Machine-learning estimates, not calculations

We ran estimated r2SCAN on vacancy-mediated Zr_Ga (V_Ga partner) [-2] in zinc-blende GaSb and found that its rate-limiting migration barrier is 1.85 eV.
We ran surrogate HSE06 on Ga-site Ba with an adjacent Ga vacancy carrying total charge -4 in zinc-blende GaP and found that its migration barrier is 2.46 eV.